Estimates, from a fitted model

Columns: ML-estimated Young modulus [gigapascals]; ML-estimated Debye θ [K]; ML-estimated average atomic volume [Å³]; ML-estimated maximum zone-centre phonon frequency [cm⁻¹]; ML-estimated modulus of compression [gigapascals]
In2Ge2S7 is 41.0 230 24.1 440 29.5
Si3B6H13O4 is 19.2 320 10.86 2800 11.4
FeH6N10O is 24.4 330 10.28 3300 19.3
SeRuO4 is 76 330 13.08 860 51
SiInCu2 is 109 270 15.23 290 103
V8O7 is 236 590 9.52 500 187
Ca2PtCoN2 is 136 340 15.88 840 109
Ni0.91Rh0.09 is 227 440 11.23 290 192
Ni3O is 173 380 10.09 460 184
LaRhSi2 is 139 340 19.05 380 120
Sc0.15Ga0.85N is 236 590 11.82 730 181
CsSr3H12N2 is 35.9 280 13.99 2300 23.0
Ti0.72Zr0.28B2 is 555 1100 9.02 860 243
Al0.8Pd6.0672Ni0.2528W0.88 (Pm-3m) is 205 310 14.36 260 197
hexagonal CaRh3.1Ni1.9 (P6/mmm) is 187 370 15.53 290 155
Mn2.81Ni0.19In is 125 300 15.53 260 85
Ti0.14Nb0.86C is 501 810 10.93 670 293
Mg8In4Cu3N5 is 125 370 14.87 520 83
Al2.9285Ni2.0495Fe0.0207Zr0.0013 is 234 580 13.56 380 140
Mn5Si0.33P0.67B2 is 278 580 10.10 670 168
ZrFe is 171 390 16.30 220 137
Os0.5Fe0.5 is 443 450 12.75 240 299
HfAs2O7 is 113 400 14.56 1000 75
Y2Sc1.8Hf0.2Si2N is 166 420 19.32 510 106
ErYbTbNdGe4O14 is 155 420 13.50 890 139
LiYGe is 115 390 20.2 330 64
LiTaV2 is 112 280 15.12 420 128
Ba2VP3 is 66 270 26.6 430 47.5
ScTi2 is 95 360 19.78 250 83
AlMo2O is 264 430 12.94 550 223
Mn2IrB2 is 279 430 9.95 680 216
CuBiSe2 is 50 180 24.3 190 49.9